Machine-learning estimates, not calculations

- Al2O3 (C2/m), P_O–V_O complex, q = +3, θ-phase: surrogate r2SCAN migration barrier 2.5 eV
- c-Si, nearest-neighbor pair of a K atom at an interstitial site and an extra, interstitial Co atom: ML-estimated HSE06 (remark: shallow levels aren't counted) +1/0 ionization level above the VBM 1.06 eV
- MgO, interstitial Cl with charge +3, rock-salt: ML-HSE06 migration barrier 1.68 eV
- HfO2 (Pca21), Cd occupying one Hf site next to an interstitial Ni atom: surrogate HSE06 defect-pair binding energy for Cd_Hf(-2) + Ni_i(0) → Cd_Hf–Ni_i(-2) 0.6 eV